Machine-learning estimates, not calculations

At the surrogate HSE06 level, the (Na(Ga)–Cl(i)) defect complex in CuAu-I ordered In0.5Ga0.5As in P-4m2 (ordered alloy) shows a complex binding energy for (Na(Ga)–Cl(i))^0 from Na(Ga)^1- + Cl(i)^1+ (isolated defects minus complex) of 1.05 eV.
At the surrogate HSE06 level, the (Al(C)–Ti(Si)) defect complex in 4H-CSi shows a complex binding energy for (Al(C)–Ti(Si))^1+ from Al(C)^1+ + Ti(Si)^0 (isolated defects minus complex) of 0.75 eV.
According to surrogate HSE06, the (F(P)–C(i)) defect complex in zinc-blende GaP in F-43m has a complex binding energy for (F(P)–C(i))^2+ from F(P)^2+ + C(i)^0 (isolated defects minus complex) of 1.65 eV.
At the ML-HSE06 level, Cl on O's site next to interstitial Ni in beta-Ga2O3 in C2/m shows a complex binding energy for neutral pair from neutral constituents (isolated defects minus complex) of 0.08 eV.
At the estimated HSE06 level, Fe migration by the interstitial mechanism in ZnSe in F-43m (zinc-blende, charge +2) shows a migration barrier of 0.65 eV.
According to ML-predicted HSE06, Mo on Ga's site next to O on N's site in wurtzite GaN in P63mc has a complex binding energy for neutral pair from neutral constituents (isolated defects minus complex) of 0.55 eV.
According to ML-estimated HSE06, migration of the O(As)–Va(As) pair in zinc-blende AsGa in F-43m (net charge 0) has a migration barrier of 2.71 eV.
According to estimated HSE06, migration of the P(O)–Va(O) pair in corundum Al2O3 in R-3c (singly positive) has a migration barrier of 2.69 eV.